At the ML-r2SCAN level, Mn4Sr12O19 (#12) shows a B_0 of 109 GPa.
According to ML-r2SCAN, ZnPd3S4 (Pm-3n) has a B_0 of 110 GPa.
According to ML-r2SCAN, BiHf3Mg (#221) has a B_0 of 96 GPa.
At the ML-r2SCAN level, NbNi2O5 (#1) shows a B_0 of 160 GPa.
At the ML-r2SCAN level, Ba12Ti9Mo2O36 (R-3m) shows a B_0 of 120 GPa.
At the ML-r2SCAN level, Ir5Fe15Ga4Nb8 (#35) shows a B_0 of 192 GPa.
According to ML-r2SCAN, Y10In2La (#69) has a B_0 of 43 GPa.
At the ML-r2SCAN level, Tl2Ag2TeIr2O11 (#60) shows a B_0 of 99 GPa.
At the ML-r2SCAN level, SnGa2Rh3 (#123) shows a B_0 of 188 GPa.
At the ML-r2SCAN level, ordered Ca5Hf1.2Zr0.8N6 (#160) shows a B_0 of 121 GPa.
According to ML-r2SCAN, GaMg3Mn4 (#229) has a B_0 of 63 GPa.
According to ML-r2SCAN, HfTiBiNi (P4mm) has a B_0 of 91 GPa.